Output of a DFT surrogate for known or invented materials (not first-principles results)

Calculations on the tetragonal Ga₂AsP (001) [zincblende (100)]/cubic LiCl (100) heterojunction with ML-r2SCAN+rVV10 with HSE06 band edges yield a conduction offset (film less substrate) of -2.56 eV. Calculations on V₅Mn₃Mg₁₇O₂₅ (Cm, #8) with ML-HSE06 hybrid DFT yield a birefringence of 0.048.